Surrogate-model predictions

ML-estimated HSE06 predicts that Cl in place of one C atom paired with a Li_i interstitial in 3C-SiC has a defect-pair binding energy for Cl_C(+1) + Li_i(+1) → Cl_C–Li_i(+2) of 0.03 eV. estimated HSE06 gives a single Ca atom replacing Ga paired with Si at a site normally held by Ga at nearest-neighbour distance in β-Ga2O3 a binding energy with pair and constituents neutral of 3.98 eV. estimated HSE06 gives one Sn atom in place of a host Ca atom directly beside one B atom in place of a host Ca atom in fluorite CaF2 a binding energy of the complex formed via B_Ca(-1) + Sn_Ca(-2) → B_Ca–Sn_Ca(-3) of 1.36 eV. ML-estimated HSE06 gives a vacant N site beside Ga replacing a Si atom in β-Si3N4 [P63/m] a binding energy of the pair in charge state 0 of 1.77 eV. surrogate HSE06 gives As replacing a Ge atom paired with P on the Si site in SiGe, ordered as zinc blende (the real alloy is random) a binding energy (positive if they attract) (As_Ge(+1) + P_Si(+1) → As_Ge–P_Si(+2)) of -0.71 eV. ML-estimated HSE06 predicts that niobium on the molybdenum site paired with substitutional tantalum on the molybdenum sublattice in 2H-MoS2 [P63/mmc] has an association energy for Nb_Mo(-1) + Ta_Mo(-1) + h⁺ → Nb_Mo–Ta_Mo(-1) of -0.22 eV. ML-predicted HSE06 gives the 1NN complex of Cl at an interstitial site with one Ta atom in place of a host Ga atom in zinc-blende GaAs a stabilization energy of the pair in Ta_Ga(+1) + Cl_i(-1) → Ta_Ga–Cl_i(0) of 0.84 eV. ML-predicted HSE06 predicts that the nearest-neighbour pair of an interstitial Cl atom and one Li atom in an interstitial position in diamond cubic Si has a binding energy of the pair in charge state +2 of -0.04 eV.